Estimated by a model fitted to DFT

Crystal  Theory  Remark  Work of separation [J/m²]
Fm-3m Au(111) on P63mc BeO(0001)A  ML-r2SCAN+rVV10  this method failed a lab check: work of separation  0.59
tetragonal SrMoO$_4$(001) on a rhombohedral NdAlO$_3$(01$\bar{1}$2) substrate  ML-r2SCAN+rVV10  -  1.37
hexagonal PtSb(10$\bar{1}$0) on a tetragonal MoSi$_2$(101) substrate  ML-r2SCAN+rVV10  -  2.14
CrB-type NiB(111) on an orthorhombic Pd$_3$Te$_2$(010) substrate  ML-r2SCAN+rVV10  -  2.11
CsCl-type YAg(111) on a body-centered cubic Ra(110) substrate  ML-r2SCAN+rVV10  -  1.24
hexagonal Ru(0001) on a cubic V$_3$Sn(100) substrate  ML-r2SCAN+rVV10  -  4.63
trigonal Ti$_3$O(0001) on a trigonal AlPO$_4$(0001) substrate  ML-r2SCAN+rVV10  this method failed a lab check: work of separation  2.7
film of CuZn(110) on tetragonal zirconia-structured ZrO$_2$(001)  ML-r2SCAN+rVV10  this method failed a lab check: a work of adhesion's change between two substrates  0.67